Q: What does ML-r²SCAN+rVV10 with HSE06 band edges give for the Ni(111)/rhombohedral perovskite-type LaAlO3(11−20) interface?
A: The electron barrier is 1.7 eV.

Q: What does ML-r²SCAN+rVV10 with HSE06 band edges give for the Ni(001)/orthorhombic perovskite-type NaTaO3(120) interface?
A: The electron barrier is 0.4 eV.

Q: What does ML-r²SCAN+rVV10 with HSE06 band edges give for the Ir(001)/lithium niobate-type LiNbO3(11−20) interface?
A: The electron barrier is 1.5 eV.

Q: What does ML-r²SCAN+rVV10 with HSE06 band edges give for the TiN(001)/rock salt-type CaO(110) interface?
A: The electron barrier is 1.4 eV.

Q: What does ML-r²SCAN+rVV10 with HSE06 band edges give for the Ni(001)/scheelite-type LiYF4(101) interface?
A: The electron barrier is 4.1 eV.

Q: What does ML-r²SCAN+rVV10 with HSE06 band edges give for the Sb(0001)/Sr-terminated orthorhombic perovskite-type SrHfO3(010) interface?
A: The electron barrier is 3.8 eV.

Q: What does ML-r²SCAN+rVV10 with HSE06 band edges give for Au(001) on Bi2O3(010) (bismite structure)?
A: The electron barrier is 1.7 eV.

Q: What does ML-r²SCAN+rVV10 with HSE06 band edges give for the Cr(110)/BaO-terminated cubic perovskite-type BaTiO3(001) interface?
A: The electron barrier is 0.4 eV.

Q: What does ML-r²SCAN+rVV10 with HSE06 band edges give for the Sb(0001)/X2 oxyorthosilicate-type Y2SiO5(−111) interface?
A: The electron barrier is 3.5 eV.

Q: What does ML-r²SCAN+rVV10 with HSE06 band edges give for the Au(001)/Sn-terminated orthorhombic perovskite-type CaSnO3(010) interface?
A: The electron barrier is 1.8 eV.

Q: What does ML-r²SCAN+rVV10 with HSE06 band edges give for the Ag(111)/Ga2O3(010) (β-gallia type) interface?
A: The electron barrier is 1.5 eV.

Task: estimate the ML-r²SCAN+rVV10 with HSE06 band edges result for the Ga(010)/scheelite-type BaWO4(001) interface.
Answer: electron barrier 1.9 eV